{"formula": "a-As22Ga7Se71", "xc": "ML-r2SCAN+D3", "remark": "a learned potential made the glass", "estimated Eg (without band tails) [eV]": 1.50}
{"formula": "amorphous As60La22Al18 oxide", "xc": "ML-r²SCAN", "remark": "a learned potential made the glass", "estimated electronic band gap taking tail states into account [eV]": 3.70}
{"formula": "a-Ga13Ge19S5Si8Te55", "xc": "ML-HSE", "remark": "a learned potential made the glass", "estimated Eg (without band tails) [eV]": 1.50}
{"formula": "amorphous Si96Sc4 oxynitride with 36% N", "xc": "ML-HSE", "remark": "a learned potential made the glass", "estimated electronic band gap taking tail states into account [eV]": 4.33}
{"formula": "a-Mg0.67Al0.14Si0.11Ta0.08O1.3", "xc": "ML-r²SCAN", "remark": "a learned potential made the glass", "estimated electronic band gap taking tail states into account [eV]": 3.92}
{"formula": "a-Ga0.86Al0.14OxNy (N/(N+O) = 0.11)", "xc": "ML-r²SCAN", "remark": "a learned potential made the glass", "estimated electronic band gap taking tail states into account [eV]": 2.79}
{"formula": "a-Si0.65Al0.35OxNy (N/(N+O) = 0.27)", "xc": "ML-r²SCAN", "remark": "a learned potential made the glass", "estimated electronic band gap taking tail states into account [eV]": 3.76}
{"formula": "a-Si0.89Ti0.11OxNy (N/(N+O) = 0.19)", "xc": "ML-r²SCAN", "remark": "a learned potential made the glass", "estimated electronic band gap taking tail states into account [eV]": 2.27}
{"formula": "a-Si0.6Y0.35Ti0.05OxNy (N/(N+O) = 0.16)", "xc": "ML-r²SCAN", "remark": "a learned potential made the glass", "estimated electronic band gap taking tail states into account [eV]": 2.93}
{"formula": "amorphous Al60Si29Y11 oxide", "xc": "ML-HSE", "remark": "a learned potential made the glass", "estimated electronic band gap taking tail states into account [eV]": 5.53}
{"formula": "amorphous As65Si35 oxynitride with 27% N", "xc": "ML-HSE", "remark": "a learned potential made the glass", "estimated electronic band gap taking tail states into account [eV]": 3.60}
{"formula": "amorphous Ga68Ge32 alloy", "xc": "ML-HSE", "remark": "a learned potential made the glass", "estimated Eg (without band tails) [eV]": 1.80}
{"formula": "a-Se0.6Ge0.2As0.2", "xc": "ML-r2SCAN+D3", "remark": "a learned potential made the glass", "estimated Eg (without band tails) [eV]": 1.72}
{"formula": "a-S14Sb12Se74", "xc": "ML-r2SCAN+D3", "remark": "a learned potential made the glass", "estimated Eg (without band tails) [eV]": 1.35}
{"formula": "a-Al0.48La0.29Si0.23O1.615", "xc": "ML-HSE", "remark": "a learned potential made the glass", "estimated electronic band gap taking tail states into account [eV]": 5.49}
{"formula": "amorphous Sb64Ti36 oxide", "xc": "ML-r²SCAN", "remark": "a learned potential made the glass", "estimated electronic band gap taking tail states into account [eV]": 2.67}